Values estimated by a neural network (not calculations)

Calculations on a (001) slab of monoclinic C4H4BrFrN2O3 [P21/c, #14] (from the bulk band edges) with ML-r2SCAN+rVV10 yield an ionization energy of 5.96 eV.
With ML-r²SCAN, we obtain for monoclinic Al2 Na2 S3 Se1 [C2, #5] a static relative permittivity of 7.0.
Calculations on a (011) slab of orthorhombic In2 Se2 Sr1 Te2 [Cccm, #66] with ML-r2SCAN+rVV10 yield an ionization energy of 6.03 eV.
Calculations on ZnTe/Hg0.3125Mg0.6875Te on GaSb(001) with ML-HSE06+SOC (remark: this method failed a lab check) yield a valence band discontinuity ΔEv (positive if higher in the first layer) of 0.15 eV.
Calculations on a (100) slab of orthorhombic Hf1 N3 Nb1 [Pnma, #62] with ML-r²SCAN yield a specific surface energy of 1.26 J/m2.
Calculations on a (114) slab of tetragonal Al2 Co1 Fe7 Ta6 Ti2 [P4mm, #99] with ML-r²SCAN yield a specific surface energy of 2.72 J/m2.
With ML-r²SCAN, we obtain for tetragonal Cu5 Ga2 Zn1 [I4/mmm, #139] a bulk elastic modulus of 138 GPa.
Calculations on the interface of Hg0.5625Cd0.0625Mg0.375Te with MgSe1−xTex (x = 0.875), pseudomorphic on CdTe(001) with ML-HSE06+SOC (remark: this method failed a lab check) yield a conduction band discontinuity ΔEc (positive if higher in the second layer) of 1.25 eV.